Estimated by a model fitted to DFT

At the ML-predicted r2SCAN+rVV10 level, the Cu3Au(111)–fluorite-type nickel disilicide (111) interface (remark: this method has passed no lab check, and failed one on pairs that react) shows an interface separation energy of 2.59 J m⁻².
According to ML-predicted r2SCAN+rVV10, a barium nickelate (10-10) (P63/mmc)/Zn2PN3(100) (Cmc21) junction has a work of separation per unit area of 0.96 J m⁻².